Q: What does ML-r2SCAN meta-GGA give for BaTa6O16 in Cm, No. 8?
A: The elastic modulus c66 is 76.2 GPa.

Q: What does ML-r2SCAN meta-GGA give for Zr2Rh3Al2 in R-3m, No. 166?
A: The A^U is 0.48.

Task: estimate the ML-r2SCAN meta-GGA result for Nb9AgBi2P in I4mm.
Answer: energy of the lowest plasmon mode 18.8 eV

Task: estimate the ML-r2SCAN meta-GGA result for Ba2Fe2SeS2F2 in I4/mmm, No. 139.
Answer: asymptotic Curie temperature -379 K

Q: What does ML-r2SCAN meta-GGA give for Hf3Au2Ga4 in C2/m?
A: The reflectivity (650 nm) is 51.9 %.

Q: What does ML-r2SCAN meta-GGA give for Zn2GeRh3 in P4/mmm, No. 123?
A: The Im ε_inter at ħω = 1.25 eV is 22.0.

Task: estimate the ML-r²SCAN+rVV10 result for rhombohedral KLuS2(0001) grown on orthorhombic LaRhO3(100), fit 2.
Answer: interface dipole -2.62 eV

Task: estimate the ML-r2SCAN meta-GGA result for N3Zn2Ga in Cmmm, No. 65.
Answer: Im ε_inter at ħω = 1.25 eV 4.54

Task: estimate the ML-r2SCAN meta-GGA result for MnPtAuZn in I-4m2.
Answer: magnetic polarization J 0.196 T

Q: What does ML-r²SCAN+rVV10 shifted to the HSE06 gap give for ordered RbK0.5Na0.5Cl3 in P4/m, No. 83?
A: The E_onset (direct absorption, α = 10/μm) is 4.21 eV.

Q: What does ML-r2SCAN meta-GGA give for Sr2MgAg4In3 in P-4m2?
A: The energy of the lowest plasmon mode is 9.3 eV.

Q: What does ML-r2SCAN meta-GGA give for Cu2CdSiTe2S2 in C2, No. 5 (at 300 K)?
A: The κL,c is 3.6 W/m·K.

Q: What does ML-r²SCAN+rVV10 give for Al2Cd3Bi3As5 in P6_3mc, No. 186?
A: The reflectivity (550 nm) is 46.7 %.

Task: estimate the ML-r2SCAN meta-GGA result for Na6SrSn2O6 in R-3, No. 148.
Answer: E-modulus 70 GPa

Q: What does ML-r2SCAN meta-GGA give for Si2Ni9Ge2P2Rh9 in P4mm, No. 99?
A: The Im ε_inter at ħω = 1.25 eV is 38.9.

Task: estimate the ML-r2SCAN meta-GGA result for Ag2SbF6 in C2/c, No. 15.
Answer: density of states at the Fermi level 0.168 per eV per atom